Surrogate-model predictions for real and hypothetical materials.

With ML-r2SCAN meta-GGA, we obtain for Rh2PdAl8 (P-1, triclinic) a plasma frequency of 4.23 eV.
With ML-r2SCAN meta-GGA, we obtain for MnCr6FeN6 (Amm2) a plasma frequency of 1.69 eV.
With ML-r2SCAN+rVV10, we obtain for GeV16S24 (P-1, triclinic) a plasma frequency of 0.57 eV.
Calculations on CaPt4Si4 (I4/m, tetragonal) with ML-r2SCAN meta-GGA yield a plasma frequency of 2.71 eV.